Estimated by a model fitted to DFT

| Crystal | Space group | System | Theory | Result |
|---|---|---|---|---|
| bulk 2H-MoS2 | - | Y-on-Mo substitution immediately neighbouring F substituting for S | surrogate HSE06 | binding energy for E_F pinned at the valence band's top 1.58 eV |
| bixbyite In2O3 | - | nearest-neighbour configuration of the Fe_i defect and S at a site normally held by O | ML-predicted HSE06 | binding energy (positive if they attract) (between neutral defects) 0.12 eV |
| θ-Al2O3 | C2/m | nearest-neighbour configuration of a single F atom replacing O and substitutional Ag on the Al site | estimated HSE06 | binding energy with pair and constituents neutral 6.34 eV |
| beta-Si3N4 | - | Ge in place of one Si atom next to a Ta_Si substitution | estimated HSE06 | charge-conserving binding energy for Ge_Si(0) + Ta_Si(0) → Ge_Si–Ta_Si(0) 0.07 eV |
| 3C-SiC | F-43m | extra Ni atom between lattice sites with Pd occupying one Si site as its nearest neighbour | estimated HSE06 | energy gain upon Pd_Si(-2) + Ni_i(0) → Pd_Si–Ni_i(-2) 0.74 eV |
| hexagonal La2O3 | P-3m1 | nearest-neighbor pair of an extra, interstitial copper atom and tin in place of one lanthanum atom | estimated HSE06 | binding energy (positive if they attract) (Sn_La(+1) + Cu_i(+1) → Sn_La–Cu_i(+2)) 0.4 eV |
| BN | F-43m | substitutional Cd on the B site as a nearest neighbour of Zn at a site normally held by B | ML-predicted HSE06 | complex binding energy with E_F at the conduction band's bottom -1.01 eV |
| rutile GeO2 | - | Y_Ge substitution beside substitutional Na on the Ge sublattice | ML-predicted HSE06 | binding energy for Na_Ge(0) + Y_Ge(-1) → Na_Ge–Y_Ge(-1) 1.01 eV |
| rutile TiO2 | - | Cu substituting for Ti directly beside one Be atom in place of a host Ti atom | ML-HSE06 | complex binding energy with E_F at mid-gap 0.04 eV |
| zircon-type HfSiO4 | - | substitutional Fe on the Hf site as a nearest neighbour of F at an interstitial site | estimated HSE06 | binding energy associated with Fe_Hf(0) + F_i(0) → Fe_Hf–F_i(0) 0.9 eV |
| zinc-blende GaAs | - | Cl at an As site next to Ga on the As site | estimated HSE06 | binding energy associated with Cl_As(+2) + Ga_As(-1) → Cl_As–Ga_As(+1) 0.75 eV |
| monoclinic HfO2 | - | first-neighbour pair formed by one P atom in place of a host Hf atom and Sc at a site normally held by Hf | ML-estimated HSE06 | binding energy (positive if they attract) (between neutral defects) 4.1 eV |
| rutile SnO2 | - | Si on Sn's site next to interstitial Co | ML-predicted HSE06 | equilibrium binding energy at the conduction band's bottom 0.54 eV |
| diamond | - | manganese on the carbon site beside boron in place of one carbon atom | ML-HSE06 | energy gain upon B_C(-1) + Mn_C(+3) → B_C–Mn_C(+2) 3.73 eV |
| wurtzite AlN | - | substitutional Ca on the Al site with Sc occupying one Al site as its nearest neighbour | ML-estimated HSE06 | binding energy (Fermi level at mid-gap) -0.04 eV |
| cubic Sc2O3 | Ia-3 | Cd occupying one Sc site and substitutional Zr on the Sc site on neighbouring sites | ML-HSE06 | charge-conserving binding energy for Cd_Sc(+1) + Zr_Sc(+1) → Cd_Sc–Zr_Sc(+2) -0.13 eV |
| tetragonal SrTiO3 | - | Sc occupying one Ti site paired with substitutional C on the Ti site at nearest-neighbour distance | surrogate HSE06 | complex binding energy for total charge 0 0.09 eV |
| β-Ga2O3 | - | Ag_Ga-In_Ga complex | surrogate HSE06 | association energy for Ag_Ga(+1) + In_Ga(0) → Ag_Ga–In_Ga(+1) -0.01 eV |
| silicon | - | Co interstitial directly beside one Au atom in place of a host Si atom | ML-HSE06 | binding energy (positive if they attract) (Fermi level at mid-gap) 0.93 eV |
| α-quartz SiO2 | - | Sn occupying one Si site in the first coordination shell of one Ga atom in place of a host Si atom | surrogate HSE06 | binding energy (positive if they attract) (Fermi level at the conduction band's bottom) -1.11 eV |
| zircon-type ZrSiO4 | - | Ca-on-Zr substitution and an extra K atom between lattice sites on neighbouring sites | ML-predicted HSE06 | binding energy in the neutral charge state 5.99 eV |
| cubic Y2O3 | - | P_Y-H_i complex | surrogate HSE06 | neutral binding energy 3.01 eV |
| baddeleyite (ZrO2) | - | Fe_Zr-O_i complex | surrogate HSE06 | binding energy (positive if they attract) (Fermi level at the host's own trapped hole's level) -0.23 eV |
| HfZrO4 | Pc | Mg on Zr's site next to interstitial Li, an ordered alloy | ML-predicted HSE06 | binding energy (positive if they attract) (Fermi level at the conduction band's bottom) 0.29 eV |